Approximate values: calculated results with some random noise added.

The short answer is that the approximate r²SCAN (VASP, relaxed) ΔΦBn for a-Pt0.50Si0.50/Si (contact sample 3, dopant: As_Si, plane 5, site 1, NN: 4 Si) is -1.27 eV.
The (3+/+) thermodynamic transition level below the conduction band edge for the Sn(Si)–S(O) pair in α-quartz SiO2 (remark: S_O–Sn_Si(+3) may not be converged), according to approximate HSE06, is 6.78 eV.
Question: For Ga on Ge's site next to N on O's site in rutile GeO2 (P42/mnm) (remark: Ga_Ge–N_O(+4) may not be converged; Ga_Ge–N_O(+3) has rearranged away from the named sites), what is the (4+/3+) thermodynamic transition level below the conduction band edge in approximate HSE06? Answer: 2.52 eV.
The work per unit area to separate the interface without relaxation obtained with approximate r²SCAN for the interface between crystalline TiVN2 and amorphous Al2O3, interfacial oxygen 7 nm⁻² (remark: a learned potential made the glass) is about 4.77 J m-2.
The approximate r²SCAN prediction for the work per unit area to separate the interface without relaxation of the interface between Nb3In and amorphous ZrO2 (remark: a learned potential made the glass) is 2.14 J m-2.
At the approximate HSE06 level, the binding energy (Fermi level at the valence band maximum, positive = bound) for Ta on Mo's site next to a vacancy of Mo in 2H-MoS2 (P63/mmc) is 0.88 eV.
The short answer is that the approximate r²SCAN+rVV10 with HSE06 band edges conduction-band edge of RbN3 above that of ZrSiO4 for I4/mcm RbN3(101) on I41/amd ZrSiO4(110) is 0.25 eV.
The value we adopt for the approximate HSE06 + spin-orbit coupling conduction-band edge of Ge above that of Si0.375Ge0.625 of the interface of Ge0.625Si0.375 with Ge, (110) orientation, at the in-plane lattice constant of Ge is about 0.09 eV.
